Surrogate-model predictions for known or invented materials (not calculations)

- hexagonal Nb2AlC(0001)/NaCl-type ThGe(100) stack: ML-r²SCAN+rVV10 (remark: this method failed a lab check) work of separation 3.28 J/m²
- SiBi2Sb3Te10 (space group C2/m): ML-r²SCAN+rVV10 predicted band gap 0.00 eV
- glassy SiYNbOxNy (Si:Y:Nb = 67:23:10, O:N = 50:50): ML-r²SCAN+rVV10 (remark: a learned potential made the glass) density 3.76 g/cm³
- fcc Rh(111)/cubic PbSe(100) stack: ML-r²SCAN+rVV10 (remark: this method failed a lab check) work of separation 1.88 J/m²
- crystalline HfTcN2/a-ZrO2: ML-r²SCAN (remark: a learned potential made the glass; this method failed a lab check) effective work function 3.68 eV
- glassy Hf0.75C0.1N0.1H0.05 (ρ = 2.580 g/cm³): ML-r²SCAN (remark: a learned potential made the glass) static dielectric constant 17.0
- amorphous SiO2/HfO2 gate stack with 50% Dy–50% Tl oxide dipole layer: ML-r²SCAN (remark: a learned potential made the glass; this method failed a lab check; the HfO2 is largely crystalline) threshold shift -0.795 V
- MgZn4Te5 (space group I-4m2): ML-r²SCAN+rVV10 shear modulus 21.6 GPa
- film of Ag on AlGaN2(10-10): ML-r²SCAN interface energy 2.09 J/m²
- trigonal Cu2 In1 O4 Sc1 (space group P-3m1, No. 164), at 300 K: ML-r²SCAN isotopically pure lattice thermal conductivity 22.2 W/(m K)
- orthorhombic Ca3 Fe5 Mg2 Mn5 Si10 (space group Cmm2, No. 35): ML-r²SCAN shear modulus 69 GPa
- β-Al0.75Ga1.25O3/β-Al1.25Ga0.75O3 on β-AlIn0.5Ga0.5O3(010): an ML model of a dielectric-dependent hybrid with spin–orbit coupling (remark: this method failed a lab check) hole barrier from the first layer into the second 0.10 eV
- orthorhombic Ga1 Sc1 Ta2 (space group Immm, No. 71): ML-r²SCAN plasma frequency 4.19 eV
- amorphous Si80Al10B10 oxide: ML-r²SCAN+rVV10 (remark: a learned potential made the glass) density 2.20 g/cm³
- Zr5C4Sb (space group P63/mmc): ML-r²SCAN predicted band gap 0.00 eV
- largely disordered HfNi/a-ZrO2: ML-r²SCAN (remark: a learned potential made the glass) unrelaxed work of separation 4.53 J/m²